ML estimates for real and hypothetical materials.

[ML-r²SCAN] Na3AgS2 (sodium silver sulfide) [#72], interchange of one S atom and one Ag atom, charge: 0: formation energy of a close antisite pair = 3.08 eV
[ML-r²SCAN] Nd5BeReO11 (neodymium beryllium rhenium oxide) [#22], interchange of one Nd atom and one O atom, charge: 0: formation energy of a close antisite pair = 8.15 eV
[ML-r²SCAN+rVV10] Sr3Pa2Se8 [C2/m], Pa and Sr on each other's sites, charge: 0: formation energy of a close antisite pair = 0.82 eV
[ML-r²SCAN] Mg3Nb6O11 (magnesium niobium oxide) [#164], interchange of one Mg atom and one Nb atom, charge: 0: formation energy of a close antisite pair = 2.77 eV
[ML-r²SCAN+rVV10] Y2GeS4 [#166], interchange of one Y atom and one Ge atom, charge: 0: formation energy of a close antisite pair = -0.11 eV
[ML-r²SCAN+rVV10] KBiS2 (potassium bismuth sulfide) [#2], interchange of one K atom and one Bi atom, charge: 0: formation energy of a close antisite pair = 0.56 eV
[ML-r²SCAN] RaYb2F8 (radium ytterbium fluoride) [#166], interchange of one Yb atom and one Ra atom, charge: 0: formation energy of a close antisite pair = 2.23 eV
[ML-r²SCAN+rVV10] Li4Ce3YSe8 [P-1], Y and Li on each other's sites, charge: 0: formation energy of a close antisite pair = 0.36 eV